PdGa2O5 (P31c); ML-r²SCAN; effective mass of electrons: 1.61 m_0
Al2Ga5Sn (Cc), Al and Ga on each other's sites, charge: 0; ML-r²SCAN; swap energy ΔE_swap for two nearby atoms: -0.11 eV
NiRuP6 (C2/m); ML-r²SCAN; heat of formation: -0.47 eV per atom
K2UPuN4 (P2/m); ML-HSE; estimated Eg: 1.76 eV
Al2SiO5(001) with a Co(0001) overlayer; ML-r2SCAN+rVV10 with HSE06 band edges; electron barrier height: 3.65 eV
amorphous As70Sc25Y5 oxide; ML-r²SCAN (remark: a learned potential made the glass); formation energy per atom (ΔEf): -2.35 eV per atom
melt-quenched amorphous B0.33Al0.27Zr0.24Si0.16O1.504N0.131; ML-r²SCAN (remark: a learned potential made the glass); static dielectric constant ε0: 8.9
Li3Nd2MoO7 (Pm); ML-r2SCAN+U (remark: without LO-TO splitting); highest Γ-point phonon frequency: 752 cm-1